Ca3O4Sr (space group C2/m, No. 12) was studied in ML-HSE06, where its predicted band gap equals 5.06 eV.